Estimates for ideal, clean interfaces

orthorhombic GeSe(100) on top of hexagonal Al5C3N(0001); surrogate r2SCAN+rVV10; ideal work of separation: 0.6 J m⁻²
NiSi2(111) covered by Mg(0001); surrogate r2SCAN+rVV10 (remark: this method has passed no lab check, and failed one on pairs that react); ideal work of separation: 1.7 J m⁻²
hexagonal NbN(10-10) on top of cubic FeSi(110); surrogate r2SCAN+rVV10 (remark: this method failed a lab check: work of separation); ideal work of separation: 2 J m⁻²
α-Co2Si(100) on top of cubic MgTe2(100); surrogate r2SCAN+rVV10 (remark: this method failed a lab check: work of separation); ideal work of separation: 2.4 J m⁻²
Cmcm Zr3AlN(021) on P41212 SiO2(001); surrogate r2SCAN+rVV10 (remark: this method failed a lab check: work of separation); ideal work of separation: 2.7 J m⁻²
R-3m B6P(10-11) on Fm-3m K2Pt(110); surrogate r2SCAN+rVV10; ideal work of separation: 2.1 J m⁻²
hexagonal HfB2(10-11) on top of hexagonal Ta5N6(0001); surrogate r2SCAN+rVV10; ideal work of separation: 3.2 J m⁻²
Im-3m Ta(111) on Pm-3m ErMg(111); surrogate r2SCAN+rVV10; ideal work of separation: 3.2 J m⁻²
tetragonal Sn(100) on top of β-Co(110); surrogate r2SCAN+rVV10; ideal work of separation: 3 J m⁻²
sillenite-type Bi12SiO20(100) on top of cubic SrSe(100); surrogate r2SCAN+rVV10; ideal work of separation: 0.8 J m⁻²
hexagonal MoN(10-10) on top of antiperovskite Ti3AlC(100); surrogate r2SCAN+rVV10; ideal work of separation: 4.4 J m⁻²
Pm-3m ScAl3(111) on Cmcm YGe(010); surrogate r2SCAN+rVV10; ideal work of separation: 2.2 J m⁻²
P6/mmm LaGa2(10-12) on I4/mmm In(001); surrogate r2SCAN+rVV10; ideal work of separation: 1.8 J m⁻²
body-centered cubic Li(110) on top of rhombohedral MgTiO3(0001); surrogate r2SCAN+rVV10 (remark: this method failed a lab check: work of separation); ideal work of separation: 2 J m⁻²
orthorhombic PdGe(111) on top of cubic Li2S(111); surrogate r2SCAN+rVV10 (remark: this method failed a lab check: work of separation); ideal work of separation: 0.9 J m⁻²
P4/mmm FeNi(101) on I4/mmm TaNi2(001); surrogate r2SCAN+rVV10; ideal work of separation: 4.3 J m⁻²
Re(0001) on TiO2(101) (anatase structure); surrogate r2SCAN+rVV10 (remark: this method failed a lab check: a work of adhesion's change between two substrates); ideal work of separation: 1.3 J m⁻²
hexagonal V2AlC(0001) on top of CsCl-type HoRh(111); surrogate r2SCAN+rVV10; ideal work of separation: 4 J m⁻²
tetragonal CoPt(101) on top of ζ-Fe2N-type W2C(010); surrogate r2SCAN+rVV10; ideal work of separation: 4.8 J m⁻²
orthorhombic GeAsSe(001) on top of hexagonal BaAgSb(10-10); surrogate r2SCAN+rVV10; ideal work of separation: 0.6 J m⁻²
trigonal La2O3(0001) on top of rhombohedral RbHoO2(10-11); surrogate r2SCAN+rVV10; ideal work of separation: 0.7 J m⁻²
rhombohedral Al2O3(01-12) on top of orthorhombic YAlO3(100); surrogate r2SCAN+rVV10; ideal work of separation: 1.4 J m⁻²
face-centered cubic Ac(110) on top of body-centered cubic Mo(100); surrogate r2SCAN+rVV10; ideal work of separation: 2.5 J m⁻²
orthorhombic ScSi(001) on top of body-centered cubic K(110); surrogate r2SCAN+rVV10; ideal work of separation: 0.7 J m⁻²